Machine-learning estimates, not calculations

ML-HSE06 predicts that an I atom occupying a Ge site next to a Co_i interstitial in germanium (remark: shallow levels aren't counted) has a transition level for +2/+1 relative to the VBM of 0.62 eV. surrogate HSE06 gives sulfur substituting for oxygen paired with tungsten in place of one hafnium atom in ferroelectric orthorhombic HfO2 (remark: shallow levels aren't counted) a location of ε(-3/-4) above the valence band edge of 5.44 eV. estimated HSE06 predicts that a V_Hf vacancy beside the Hf vacancy in HfZrO4 (Pc) (an ordered alloy) (remark: shallow levels aren't counted) has a transition level above valence band (-4/-6) of 2.48 eV. ML-HSE06 predicts that a nearest-neighbor pair of a manganese interstitial and strontium on the zirconium site in monoclinic ZrO2 (P21/c) (remark: shallow levels aren't counted) has a +4/+2 charge-state transition energy above the VBM of 0.35 eV. ML-predicted HSE06 predicts that Ga substituting for P next to substitutional Se on the P site in zinc-blende InP (remark: shallow levels aren't counted) has a transition level above valence band (+1/0) of 0.6 eV. ML-estimated HSE06 predicts that W substituting for Y in the first coordination shell of one H atom in an interstitial position in bixbyite Y2O3 (remark: shallow levels aren't counted) has a position of the +2/+1 level above the VBM of 2.74 eV. ML-estimated HSE06 predicts that Mg on B's site next to Ti on B's site in bulk hexagonal BN (remark: shallow levels aren't counted) has a transition level above valence band (-1/-2) of 5.33 eV. estimated HSE06 gives Ge on Si's site next to W on Si's site in 3C-SiC (remark: shallow levels aren't counted) a location of ε(+1/0) above the valence band edge of 1.93 eV. surrogate HSE06 predicts that substitutional gallium on the nitrogen sublattice next to manganese substituting for aluminum in wurtzite AlN (remark: shallow levels aren't counted) has an energy of the +1/0 transition above the valence band top of 2.33 eV. ML-predicted HSE06 predicts that a complex of cadmium at an indium site and substitutional chlorine on the oxygen sublattice in bixbyite In2O3 (Ia-3) (remark: shallow levels aren't counted) has a (+1/0) level measured from the valence band maximum of 0.33 eV. ML-estimated HSE06 predicts that a nearest-neighbor pair of selenium substituting for silicon and substitutional palladium on the silicon sublattice in diamond cubic Si (Fd-3m) (remark: shallow levels aren't counted) has an energy of the +1/0 transition above the valence band top of 0.71 eV. ML-predicted HSE06 gives Be on the Ga sublattice paired with P substituting for Ga at nearest-neighbour distance in zinc-blende GaP (F-43m) (remark: shallow levels aren't counted) an energy of the 0/-1 transition above the valence band top of 1.59 eV. surrogate HSE06 gives Te on the As sublattice immediately neighbouring Si at a site normally held by Ga in zinc-blende GaAs (remark: shallow levels aren't counted) a (+2/0) level measured from the valence band maximum of 1.22 eV. surrogate DFT-HSE06 predicts that O-site Te paired with vanadium in an interstitial position in cuprite Cu2O (remark: shallow levels aren't counted) has a transition level above valence band (0/-1) of 1.99 eV. ML-predicted HSE06 predicts that Ga on Sr's site next to Li on Ti's site in antiferrodistortive SrTiO3 (remark: shallow levels aren't counted) has a location of ε(0/-2) above the valence band edge of 1.09 eV. ML-estimated HSE06 gives the first-neighbour pair formed by the O-on-C substitution and the C_i defect in diamond (remark: shallow levels aren't counted) a +1/0 level relative to the VBM of 1.33 eV. ML-estimated HSE06 gives Al on Zn's site next to Mo on Zn's site in zinc-blende ZnSe (remark: shallow levels aren't counted) a ε(+2/+1) above the valence band maximum of 0.95 eV. ML-HSE06 predicts that the C_Ge-Cd_Ge pair in quartz-type GeO2 (remark: shallow levels aren't counted) has a transition level for -1/-2 relative to the VBM of 2.8 eV. ML-estimated HSE06 predicts that a nearest-neighbor pair of a Fe atom at an interstitial site and a W atom occupying a Ga site in monoclinic Ga2O3 (remark: shallow levels aren't counted) has a transition level for +2/+1 relative to the VBM of 2.89 eV. estimated HSE06 predicts that W at a site normally held by La with Te substituting for O as its nearest neighbour in hexagonal La2O3 (remark: shallow levels aren't counted) has a thermodynamic +7/+5 level above the valence band of 0.71 eV. ML-predicted HSE06 predicts that the Cu_Al-F_O pair in θ-Al2O3 (C2/m) (remark: shallow levels aren't counted) has a ε(+1/0) above the valence band maximum of 0.84 eV. surrogate HSE06 predicts that the C_Sn substitutional defect with the Hf_Sn substitutional defect as its nearest neighbour in rutile SnO2 (remark: shallow levels aren't counted) has a +1/0 ionization level above the VBM of 0.76 eV. ML-estimated HSE06 gives the first-neighbour pair formed by substitutional Sn on the Zn site and a single H interstitial in zinc-blende ZnTe (remark: shallow levels aren't counted) a (+3/+1) level measured from the valence band maximum of 0.19 eV. ML-estimated HSE06 predicts that Ga at a S site paired with Ni substituting for W in bulk 2H-WS2 (remark: shallow levels aren't counted) has a +1/0 thermodynamic level (from VBM) of 0.14 eV. estimated HSE06 predicts that a complex of Ti in place of one Be atom and a Cu_i interstitial in wurtzite BeO (P63mc) (remark: shallow levels aren't counted) has a -2/-3 charge-state transition energy above the VBM of 9.11 eV. surrogate HSE06 gives Y in place of one Si atom paired with an extra, interstitial N atom in alpha-quartz SiO2 (remark: shallow levels aren't counted) a -1/-2 ionization level above the VBM of 5.36 eV. estimated HSE06 predicts that the Fe_Al-Ta_La complex in rhombohedral LaAlO3 (R-3c) (remark: shallow levels aren't counted) has a (-2/-3) level measured from the valence band maximum of 5.28 eV. ML-estimated HSE06 predicts that a complex of the Li-on-Ga substitution and Hf on the Ga sublattice at nearest-neighbour separation in wurtzite GaN (remark: shallow levels aren't counted) has a thermodynamic charge transition level (0/-1) from the valence band of 0.73 eV. ML-HSE06 predicts that F on O's site next to Sc on Hf's site in hafnon (HfSiO4) (remark: shallow levels aren't counted) has a transition level above valence band (0/-2) of 5.96 eV. surrogate HSE06 predicts that a nearest-neighbor pair of a Fe_i interstitial and substitutional iron on the molybdenum sublattice in 2H-MoS2 (P63/mmc) (remark: shallow levels aren't counted) has a +2/+1 ionization level above the VBM of 0.42 eV. ML-estimated HSE06 gives K on Al's site next to Ti on Al's site in zinc-blende AlAs (remark: shallow levels aren't counted) a thermodynamic charge transition level (+1/0) from the valence band of 0.57 eV.